Estimates for ideal, clean interfaces

- face-centered cubic Pt(111)/cubic InAs(111)A stack: surrogate r2SCAN+rVV10 (remark: this method failed a lab check: work of separation) work of interfacial separation 2.72 J/m²
- body-centered cubic Nb(110)/orthorhombic ZrPtGe(001) stack: surrogate r2SCAN+rVV10 work of interfacial separation 3.91 J/m²
- Fd-3m HfMo2(100) on Cmcm ZrSi2(010): surrogate r2SCAN+rVV10 work of interfacial separation 5.17 J/m²
- Fm-3m Au(100) on P21/c MoO2(010): surrogate r2SCAN+rVV10 work of interfacial separation 0.67 J/m²
- tetragonal Sn(110)/tetragonal BaHI(001) stack: surrogate r2SCAN+rVV10 (remark: this method failed a lab check: work of separation) work of interfacial separation 0.24 J/m²
- cubic RuAl(100)/SiC(110) (F-43m) stack: surrogate r2SCAN+rVV10 (remark: this method failed a lab check: work of separation) work of interfacial separation 5.11 J/m²
- KBr(110) (rock salt type) covered by Cu(001): surrogate r2SCAN+rVV10 (remark: this method failed a lab check: a work of adhesion's change between two substrates) work of separation (WoS) 0.49 J/m²
- P6/mmm CoSn(10-10) on I41/a CaMoO4(101): surrogate r2SCAN+rVV10 (remark: this method failed a lab check: work of separation) work of interfacial separation 0.94 J/m²
- cubic Ti2C(111)/orthorhombic Mo2C(101) stack: surrogate r2SCAN+rVV10 work of interfacial separation 4.93 J/m²
- orthorhombic Pd3S(001)/tetragonal HgI2(001) stack: surrogate r2SCAN+rVV10 (remark: this method failed a lab check: work of separation) work of interfacial separation 1.23 J/m²
- cubic PbS(110)/tetragonal NdOBr(001) stack: surrogate r2SCAN+rVV10 work of interfacial separation 0.32 J/m²
- Pnnm PtGe2(010) on I4/mmm TiGa3(001): surrogate r2SCAN+rVV10 work of interfacial separation 2.5 J/m²